Estimates, from a fitted model

For each compound: ML-estimated heat conductivity [W/(m K)]; ML-estimated formation enthalpy [eV/at.]; ML-estimated atomic volume [Å^3]; ML-estimated bulk modulus [GPa]
HgGa2BaS5 = 0.68, -1.1, 24, 42
LiY0.4Lu0.6F4 = 4.11, -4.0, 11.7, 90
Ga4Ca9 = 2.79, -0.38, 31, 32
ZnGa2La2O7 [No. 32] = 2.54, -2.9, 13.4, 130
Co2Ge3Te3 [R3] = 6.6, -0.24, 21, 90
Zn0.06TeCd0.94 = 3.08, -0.51, 33, 42
LiTb0.8Lu0.2F4 = 3.66, -4.0, 12.0, 90
Eu0.69Ba0.31Cd2As2 = 1.90, -0.72, 26, 50
Mg2Ge0.3Si0.7 = 3.99, -0.28, 21, 54
Fe2SiTe4 = 1.47, -0.21, 25, 29
Nb2Zr2O9 = 2.92, -3.3, 12.1, 170
BaCaInO3F = 2.33, -2.9, 15.5, 100
Co8.13Ni0.87S8 = 6.4, -0.50, 14.3, 110
BiCuCl2O = 0.79, -1.0, 18.9, 51
CaMg2P2 = 6.7, -1.1, 22, 58
PdSe1.9S0.1 = 8.9, -0.27, 21, 42
AlScLi = 18.5, -0.32, 19.1, 58
Sr2K3H2Br5 = 1.20, -1.8, 29, 21
Bi6Eu2Rb9I22Br9 = 0.269, -1.2, 43, 13
Tl3AsSe4 = 0.340, -0.26, 29, 20
Ge0.98Pb0.02 = 11.1, 0.01, 23, 72
NdBiSe3 = 0.69, -1.2, 27, 54
Ga4MgSe7 = 1.66, -0.9, 25, 43
Ni2SrSb2 = 21.7, -0.58, 21, 62